Estimates for ideal, clean interfaces

According to estimated r²SCAN+rVV10, Cmce CoGe2(110) on Immm Nb3B4(001) has a W_sep of 4.27 J m⁻².

At the estimated r²SCAN+rVV10 level, Pm-3m Sc3InN(111) on Pm-3m ScRh3(111) shows a W_sep of 4.03 J m⁻².

At the estimated r²SCAN+rVV10 level, trigonal La2O3(0001) with a ZrN(100) overlayer (remark: this method failed a lab check: work of separation) shows a W_sep of 1.64 J m⁻².

At the estimated r²SCAN+rVV10 level, Co2Si(001) with a Ni2Si(100) overlayer shows a W_sep of 4.4 J m⁻².

According to estimated r²SCAN+rVV10, CuAl2(110) with an YPd3(111) overlayer has a W_sep of 3.22 J m⁻².

At the estimated r²SCAN+rVV10 level, Pm-3n V3Sb(100) on Pnma GeS(100) (remark: this method failed a lab check: work of separation) shows a W_sep of 2.29 J m⁻².

At the estimated r²SCAN+rVV10 level, Os(0001) on NiSi2(111) (fluorite structure) (remark: this method has passed no lab check, and failed one on pairs that react) shows a W_sep of 4.16 J m⁻².

At the estimated r²SCAN+rVV10 level, LaSb(100) with a TiAl3(001) overlayer shows a W_sep of 1.65 J m⁻².

According to estimated r²SCAN+rVV10, MnSb(10-11) with a Ti3AlC2(0001) overlayer has a W_sep of 3.45 J m⁻².

At the estimated r²SCAN+rVV10 level, CoGa3(100) with a PdCu3(111) overlayer shows a W_sep of 2.8 J m⁻².

At the estimated r²SCAN+rVV10 level, I4/mmm WSi2(110) on Fm-3m Au(110) shows a W_sep of 2.71 J m⁻².

According to estimated r²SCAN+rVV10, TiN(100) with a Fe4N(110) overlayer has a W_sep of 3.1 J m⁻².

According to estimated r²SCAN+rVV10, Pd3Sn(100) with a TmMg(110) overlayer has a W_sep of 4.05 J m⁻².

At the estimated r²SCAN+rVV10 level, Y2C(0001) with a Ta2Se(001) overlayer shows a W_sep of 1.81 J m⁻².

According to estimated r²SCAN+rVV10, MgSe(100) with a ScAlCO(01-12) overlayer has a W_sep of 0.49 J m⁻².

At the estimated r²SCAN+rVV10 level, Ce(111) deposited on W2C(101) (remark: this method has passed no lab check, and failed one on pairs that react) shows a W_sep of 3.98 J m⁻².

According to estimated r²SCAN+rVV10, MgGeP2(100) with a Pr2O2S(0001) overlayer has a W_sep of 0.66 J m⁻².

According to estimated r²SCAN+rVV10, RuAl(111) with a V2AlC(0001) overlayer has a W_sep of 5.43 J m⁻².

According to estimated r²SCAN+rVV10, WC(10-10) with a LuMg(100) overlayer has a W_sep of 4.2 J m⁻².

At the estimated r²SCAN+rVV10 level, OsAl2(001) with a HgIn(11-20) overlayer (remark: this method failed a lab check: work of separation) shows a W_sep of 1.64 J m⁻².

According to estimated r²SCAN+rVV10, LaP(100) with an YNi2(111) overlayer (remark: this method failed a lab check: work of separation) has a W_sep of 2.13 J m⁻².

At the estimated r²SCAN+rVV10 level, W(110) deposited on MoB(112) (remark: this method has passed no lab check, and failed one on pairs that react) shows a W_sep of 5.16 J m⁻².

According to estimated r²SCAN+rVV10, Cmcm ZrGe2(021) on P-4m2 InGaAs2(100) [zincblende (110)] (remark: this method failed a lab check: work of separation) has a W_sep of 0.99 J m⁻².

According to estimated r²SCAN+rVV10, Cu2MgSiS4(010) with a BaS(100) overlayer has a W_sep of 0.48 J m⁻².